compound; symmetry; case; functional; remark; result
non-crystalline Si4As10Se86 (at.%); -; -; ML-r2SCAN+D3; a learned potential made the glass; energy of formation per atom 0.0 eV per atom
orthorhombic HgMg2Rh2; Cmcm; -; ML-r2SCAN; -; plasma frequency 4.2 eV
non-crystalline (TiO2)0.91(HfO2)0.09; -; -; ML-r2SCAN with HSE06's shift; "a learned potential made the glass; this method failed a lab check"; predicted Tauc band gap 4.0 eV
monoclinic HfS4Si; C2/m; (100)-oriented surface; ML-r2SCAN; -; surface energy σ 0.1 J/m²